Surrogate-model predictions for real and hypothetical materials (not simulated directly)

Within an ML model of the study of adsorption in HSE06+D4 (starting from r²SCAN's structures), Cu₂Pd₃P (0001) (space group R-3m) is found to have an E_ads of CH₃ (HSE06+D4) of 0.59 eV.